A fitted model's guesses for real and hypothetical materials (not first-principles results)

Y4BiTe2Se in P2/m | ML-r2SCAN+rVV10 | transverse sound speed 2.35 km/s
NaH₂AsO₄ in #33 | ML-DFT (r2SCAN) | electron polaron mass 0.96 m_e
Zn₃BiI₃ in #221 | ML-r2SCAN + SOC | r2SCAN gap with the coupling 0.61 eV
MgNiRh₄Al₂ in #123 | ML-DFT (r2SCAN) | permittivity at 633 nm (ε1) -2.6
Mg₂In₃Zn in #166 | ML-DFT (r2SCAN) | elastic constant (C13) 40 GPa
Ag₆CrZrO₈ in #141 | ML-DFT (r2SCAN) | vibrational free energy (200 K) 28.0 meV/atom
BiAs₃O₉ in #20 | ML-DFT (r2SCAN) | estimated gap slope with log volume -1.93 eV
Sc6Rh5Ag in Immm | ML-DFT (r2SCAN) | elastic constant (C66) 45.9 GPa